Ni23Se6 (Fm-3m) datasheet
ML-estimated a-axis lattice constant (typ.): 5.51 ångströms